These calculated values have been blurred a little, so none is exact

| Compound | Symmetry | System | Theory | Remark | Result |
|---|---|---|---|---|---|
| wurtzite GaN | - | complex of Li at a site normally held by Ga and a single C atom replacing Ga at nearest-neighbour separation | approximate HSE06 | the host may rearrange around C_Ga–Li_Ga(+2) | +2/+1 level relative to the VBM 0.24 eV |
| ZrO2 | P21/c | F_O + V_O complex with charge +3, monoclinic | approximate HSE06 | The guest and the vacancy have formal charges of one sign, so they may repel, and be kept together only by the definition | diffusion barrier (within the (1 0 0) plane) 1.19 eV |
| cubic diamond (C) | - | nearest-neighbour configuration of one Si atom in place of a host C atom and an extra C atom between lattice sites | approximate HSE06 | - | binding energy (positive if they attract) (Si_C(0) + C_i(0) → Si_C–C_i(0)) 1.42 eV |
| Hf0.5Zr0.5O2 in hafnia's polar orthorhombic form, with Hf and Zr in alternate (001) planes | - | F-on-O substitution and La on the Hf sublattice on neighbouring sites | approximate HSE06 | the host may rearrange around F_O–La_Hf(+2); the host may rearrange around La_Hf(+1) | stabilization energy of the pair in F_O(+1) + La_Hf(+1) → F_O–La_Hf(+2) -0.03 eV |
| diamond cubic Si | Fd-3m | interstitial Co as a nearest neighbour of one C atom in place of a host Si atom | approximate HSE06 | - | binding energy for C_Si(0) + Co_i(0) → C_Si–Co_i(0) 0.15 eV |
| α-quartz SiO2 | - | C on O's site next to Ge on Si's site | approximate HSE06 | C_O–Ge_Si(+3) can rearrange into a lower defect; C_O–Ge_Si(+3) has rearranged away from the named sites; C_O–Ge_Si(+3) may not be converged; C_O–Ge_Si can rearrange into a lower defect; the host may rearrange around C_O–Ge_Si(+3) | pair binding energy for a Fermi level at the valence band's top 1.91 eV |
| monoclinic Ga2O3 | - | C_O substitution next to Si substituting for Ga | approximate HSE06 | - | transition level above valence band (+1/0) 3.2 eV |
| bixbyite Y2O3 | - | Al on Y's site next to Si on Y's site | approximate HSE06 | the host may rearrange around Al_Y–Si_Y(+3) | depth of the +3/+2 level below the CBM 5.14 eV |